Estimates for ideal, clean interfaces

trigonal Ti6O(0001)/tetragonal CoSn2(101) | ML-predicted r²SCAN+rVV10 | work of separation: 3.36 J/m²